Estimates from a network trained on simulations (not first-principles results).

VMnPd$_{4}$(110) surface [Pmmm]
functional: ML-DFT (r2SCAN)
tensile surface stress averaged over directions: 1.53 N/m

Rh$_{2}$CoSn(001) surface [I4/mmm]
functional: ML-DFT (r2SCAN)
tensile surface stress averaged over directions: 1.07 N/m

WRhP$_{2}$(0001) surface [P6$_{3}$/mmc]
functional: ML-DFT (r2SCAN)
tensile surface stress averaged over directions: 3.31 N/m

LaGdS$_{3}$O$_{12}$(101) surface [P1]
functional: ML-DFT (r2SCAN)
tensile surface stress averaged over directions: 0.65 N/m

Y$_{4}$Si$_{13}$Mo$_{3}$S$_{8}$O$_{5}$(02$\bar{3}$) surface [P$\bar{1}$]
functional: ML-DFT (r2SCAN)
tensile surface stress averaged over directions: 0.74 N/m

Al$_{2}$SnS$_{4}$(111) surface [Cccm]
functional: ML-DFT (r2SCAN)
tensile surface stress averaged over directions: 0.18 N/m

Ba$_{3}$SbAl$_{4}$(010) surface [Pmmn]
functional: ML-DFT (r2SCAN)
tensile surface stress averaged over directions: 0.34 N/m

GaAsSe$_{3}$(150) surface [Cmc2$_{1}$]
functional: ML-r2SCAN+rVV10
tensile surface stress averaged over directions: 0.12 N/m

Nb$_{5}$Si$_{3}$(110) surface [I4/mcm]
functional: ML-DFT (r2SCAN)
tensile surface stress averaged over directions: 2.88 N/m

MnIrSi(0001) surface [P6$_{3}$/mmc]
functional: ML-DFT (r2SCAN)
tensile surface stress averaged over directions: 0.05 N/m

MnRu2Al3 [P-3m1], (10-10) surface
functional: ML-DFT (r2SCAN)
tensile surface stress averaged over directions: 2.03 N/m

Ru$_{2}$CoSb(101) surface [I4/mmm]
functional: ML-DFT (r2SCAN)
tensile surface stress averaged over directions: 1.64 N/m

HoBi$_{2}$O$_{4}$Cl(001) surface [P4/mmm]
functional: ML-DFT (r2SCAN)
tensile surface stress averaged over directions: 0.21 N/m

Ra2Sr6SiGe3O16 [Pbam], (010) surface
functional: ML-DFT (r2SCAN)
tensile surface stress averaged over directions: 0.28 N/m

CsAuF$_{6}$(0001) surface [R$\bar{3}$]
functional: ML-DFT (r2SCAN)
tensile surface stress averaged over directions: -0.02 N/m

La$_{3}$Be$_{2}$Tl$_{2}$Cl$_{15}$(010) surface [Fmm2]
functional: ML-r2SCAN+rVV10
tensile surface stress averaged over directions: 0.15 N/m